Output of a DFT surrogate for materials that may not exist (not simulated directly):

ML-DFT-r2SCAN predicts that Co/AlSb(110) has an interfacial energy of 1.6 J/m2.
ML-DFT-r2SCAN gives RhSi/ZnS(001) an interfacial energy of 1.7 J/m2.
ML-DFT-r2SCAN predicts that GdSi/AlGaN2(0001) has an interfacial energy of 0.6 J/m2.
ML-DFT-r2SCAN predicts that Y3Si5/SiGe(110) has an interfacial energy of 0.6 J/m2.
ML-DFT-r2SCAN predicts that Rh2Sb/SiGe(001) has an interfacial energy of -0.4 J/m2.
ML-DFT-r2SCAN predicts that Mo2B on 3C-SiC(110) has an interfacial energy of 2.7 J/m2.
ML-DFT-r2SCAN predicts that MoAl5/c-BN(001) has an interfacial energy of 2.7 J/m2.
ML-DFT-r2SCAN predicts that NiP3/ZnTe(110) has an interfacial energy of 1.0 J/m2.
ML-DFT-r2SCAN predicts that HfC/AlSb(001) has an interfacial energy of 1.3 J/m2.
ML-DFT-r2SCAN predicts that Ni2Si/GaN(000-1) has an interfacial energy of 2.0 J/m2.
ML-DFT-r2SCAN gives La2Sn5/β-Ga2O3(001) an interfacial energy of -1.1 J/m2.
ML-DFT-r2SCAN gives VPt on CdS(0001) an interfacial energy of 0.7 J/m2.